Values estimated by a neural network for materials that may not exist.

Calculations on Ti3Zn2P3Pd3Pt in P-3m1 with ML-DFT-r2SCAN yield a theoretical density of 8.1 g/cm³.